Predictions of a model fitted to DFT

La3YV4O16 (C222) / ML-HSE06 hybrid DFT / electronic permittivity 3.71
F16K8Mg3Pb (C2/c, monoclinic) / ML-r2SCAN meta-GGA / electronic permittivity 2.09
CsK8Rb2Na4Br15 (P1) / ML-HSE06 hybrid DFT / electronic permittivity 2.49
AlMg8S32Sc15 (R-3m, rhombohedral) / ML-PBE0 / electronic permittivity 5.26
Sn2F2O5(OH)2·H2O (Fdd2, orthorhombic) / ML-HSE06 hybrid DFT / electronic permittivity 2.73
BeMgTe2 (P-1, triclinic) / ML-r2SCAN meta-GGA / electronic permittivity by r2SCAN 5.79
Cr2GeO6Zn (R3, rhombohedral) / ML-HSE06 hybrid DFT / electronic permittivity 4.56
Ni3As4O8 (P-421c) / ML-HSE06 hybrid DFT / electronic permittivity 4.35
F6KRbZr (P-31c, trigonal) / ML-r2SCAN meta-GGA / electronic permittivity 1.92
MgP2Sn (Pca21, orthorhombic) / ML-r2SCAN meta-GGA / electronic permittivity by r2SCAN 8.00
B4La2O11Sr2 (P-1, triclinic) / ML-r2SCAN meta-GGA / electronic permittivity 3.19
ordered Mg0.2Zn0.8Te (P3m1, trigonal) / ML-r2SCAN meta-GGA / electronic permittivity by r2SCAN 6.96
NbAsO4 (Pbcn) / ML-HSE06 hybrid DFT / electronic permittivity 4.63
Sr16TaNb7Fe8O48 (Fm-3m) / ML-r²SCAN+U and HSE06 / electronic permittivity 4.65
Na4Bi2O5 (Pnna) / ML-r2SCAN meta-GGA / electronic permittivity 3.62
BBaF10Ta (Pnma, orthorhombic) / ML-HSE06 hybrid DFT / electronic permittivity 2.08